Q: What does ML-r2SCAN+U+rVV10 give for Ni(NF3)4(NSr2)2 in #12?
A: The hole mass is 18.6 m_e.

Task: estimate the ML-r2SCAN meta-GGA result for Bi4RuNb11O36 in #2.
Answer: energy of formation -2.48 eV per atom

Q: What does ML-r2SCAN with HSE06's shift give for non-crystalline In0.82W0.14Sn0.04O1.73 (remark: a learned potential made the glass; this method failed a lab check)?
A: The predicted Tauc gap is 2.93 eV.

Task: estimate the ML-r2SCAN meta-GGA result for the (101) surface of FePd3 in I4/mmm.
Answer: surface energy 1.91 J/m²

Task: estimate the ML-r2SCAN+rVV10 with HSE06 band edges result for a tetragonal CoPt (001)/C-type Lu2Si2O7 (110) stack (remark: this method failed a lab check).
Answer: electron barrier 2.03 eV

Task: estimate the ML-r2SCAN meta-GGA result for K2Zn3ScF12 in #166.
Answer: predicted band gap 0.00 eV

Task: estimate the ML-r2SCAN+rVV10 result for KNaTe in Pnma (remark: without LO-TO splitting).
Answer: top optical phonon 173 cm⁻¹

Q: What does ML-r2SCAN meta-GGA give for Cs2B2Se3O13 in #14?
A: The mean electron mass is 0.81 electron masses.

Q: What does ML-r2SCAN meta-GGA give for Cu2RuO5 in #2?
A: The energy of formation is -0.77 eV per atom.

Q: What does ML-r2SCAN meta-GGA give for CsRbMgF4 in #107?
A: The predicted band gap is 7.07 eV.

Task: estimate the ML-r2SCAN+U+rVV10 result for ordered CrBr0.5Cl1.5 in #6 (remark: without LO-TO splitting).
Answer: top optical phonon 328 cm⁻¹

Task: estimate the ML-r2SCAN+rVV10 result for Sr2Pb5Cu2S8 in Cccm (temperature: 300).
Answer: mean lattice thermal conductivity with one isotope of each element at 300 K by the Boltzmann equation in r2SCAN 0.80 W/(m K)

Q: What does ML-r2SCAN+rVV10 give for the (11-20) surface of Ca4TeS3 in R3m?
A: The ionization potential is 4.86 eV.

Q: What does ML-r2SCAN with HSE06 band edges give for Cd on Se's site in Cd9Te7Se2 in Cmc21 (remark: further charges may be stable)?
A: The transition level above valence band (+1/0) is 1.03 eV.

Task: estimate the ML-r2SCAN with HSE06 band edges result for Zr on La's site in La2O3 in Ia-3 (in the growth that favours it most) (remark: further charges may be stable).
Answer: formation energy with Fermi level in mid gap -1.06 eV

Q: What does ML-r2SCAN with HSE06 band edges give for Cr on an AlN (10-10) substrate (remark: this method failed a lab check)?
A: The electron barrier is 2.66 eV.

Task: estimate the ML-r2SCAN+rVV10 result for Li2H31Pd3C21Cl9F6 in #19.
Answer: hole mass 12.5 m_e

Task: estimate the ML-r2SCAN+rVV10 result for C2H9N4O5P in #2.
Answer: mean electron mass 5.8 electron masses

Q: What does an ML model of a learned potential give for non-crystalline silicon strontium oxynitride (Sr/(Si+Sr) = 0.28, N/(N+O) = 0.3)?
A: The density is 3.19 g/cm³.

Q: What does ML-r2SCANh give for SrV2O6 (strontium metavanadate) in #62?
A: The electronic permittivity is 4.12.

Q: What does ML-r2SCAN meta-GGA give for the Li13Zn4N7(11-20) surface in #160?
A: The ionization potential is 3.06 eV.

Task: estimate the ML-G0W0 with spin-orbit coupling result for MgTa2O6 in P42/mnm.
Answer: predicted band gap 4.92 eV

Q: What does ML-r2SCAN meta-GGA give for Li4Ti4Nb3Cu2Bi3 in #216?
A: The bulk modulus is 102 GPa.

Task: estimate the ML-r2SCAN meta-GGA result for amorphous Al61S39 oxynitride with 30% N (remark: a learned potential made the glass).
Answer: formation energy -2.22 eV/atom